## Tl2CaSn2S6 (C2/m)
ML-r2SCAN+rVV10 results
formation energy: -0.9 eV per atom

## La2Pt2O7 (Fd-3m), (110) facet, from the bulk band edges
ML-r²SCAN results
ionization potential: 4.6 eV

## crystalline Ti3MoN4/a-HfO2 interface
ML-r²SCAN results
remark: a learned potential made the glass
unrelaxed work of separation: 1.9 J/m²

## Ca2Cu5O7 (P2/m)
ML-r2SCAN+U results
shear modulus: 46 GPa

## P-3m1 BaMg2As2(0001) on P41212 TeO2(100)
ML-r2SCAN+rVV10 with HSE06 band edges results
valence offset (film less substrate): 2.2 eV

## Li2PSe3 (Imm2), (101) facet
ML-RPBE results
adsorption energy of OOH by RPBE: 3.8 eV

## amorphous silicon yttrium scandium oxynitride (Y/(Si+Y+Sc) = 0.35, Sc/(Si+Y+Sc) = 0.19, N/(N+O) = 0.18)
ML-r²SCAN results
remark: a learned potential made the glass
formation energy: -3.0 eV/atom

## W on top of AlN (000-1)
ML-r2SCAN with HSE06 band edges results
remark: this method failed a lab check
electron barrier: 2.5 eV

## SrAg2MgAl (Imm2)
ML-r²SCAN results
shear modulus: 18 GPa

## Ru2TaGa (Fm-3m), (331) facet
ML-r2SCAN+rVV10 results
surface energy: 3.4 J/m²

## Ba0.5Pb0.5Hf0.25Ti0.75O3/Sr0.5Ca0.5Sn0.25Ti0.75O3 heterostructure on a (001) SrTiO3 substrate
an ML model of a dielectric-dependent hybrid with spin–orbit coupling results
remark: this method failed a lab check
hole barrier from the first layer into the second: 1.0 eV

## CsLiIrF6 (P312)
ML-r²SCAN results
mean electron effective mass: 29 electron masses

## GdGaO3 (R-3)
ML-r²SCAN results
mean lattice thermal conductivity with one isotope of each element at 300 K by the Boltzmann equation in r2SCAN: 5 W/(m K)

## amorphous Sb55Y45 oxynitride with 39% N
ML-r²SCAN results
remark: a learned potential made the glass
formation energy: -1.8 eV/atom

## Hg2CdZnS4 (I-42m), In replacing Cd (InCd)
ML-DD-RSH-CAM results
remark: further charges may be stable
transition level above valence band (+1/0): 1.8 eV

## largely disordered BeTa on amorphous Al2O3
ML-r²SCAN results
remark: a learned potential made the glass; this method failed a lab check
effective work function: 3.8 eV

## amorphous carbon-hydrogen (65 at.% C and 35 at.% H, 1.624 g/cc)
ML-r2SCAN+rVV10 results
remark: a learned potential made the glass
Young's modulus: 84 GPa

## HoPdSn (P-62m), neutral Pd vacancy, Pd-rich
ML-r²SCAN results
formation energy: 2.0 eV

## RbCuHfGa3 (P2_1/m)
ML-r²SCAN results
bulk modulus: 38 GPa

## Rb4IrO5 (I4)
ML-r2SCAN+rVV10 results
formation energy: -1.3 eV per atom

## Ca2MnWO6 (P-6m2), migration of the W interstitial, ion charge: 1, path: the easiest
ML-r2SCAN on a learned potential's paths results
migration barrier: 1.4 eV

## amorphous Co88Nb5Ta5Zr2
ML-r²SCAN results
remark: a learned potential made the glass
formation energy: 0.1 eV/atom

## SrCaCrPO6 (Pc)
ML-r2SCAN+U results
bulk modulus: 161 GPa

## beta-NiNb2O6
ML-HSEsol results
static dielectric constant: 30